# ML estimates

Q: What does ML-r²SCAN+rVV10 give for non-crystalline In2O3–SiO2–SnO2–SrO (53.8 mol% In2O3, 23.1 mol% SiO2, 16.9 mol% SnO2, 6.2 mol% SrO) (remark: a learned potential made the glass)?
A: The E-modulus is 100 GPa.

Task: estimate the ML-r²SCAN+rVV10 result for amorphous Ba41Zr29In23Sn7 oxide (remark: a learned potential made the glass).
Answer: E-modulus 70 GPa

Q: What does ML-r²SCAN+rVV10 give for non-crystalline Sb5P18Se77 (at.%) (remark: a learned potential made the glass)?
A: The E-modulus is 14.4 GPa.

Q: What does ML-r²SCAN+rVV10 give for non-crystalline Si0.52Hf0.34Ti0.14O1.66N0.23 (remark: a learned potential made the glass)?
A: The E-modulus is 105 GPa.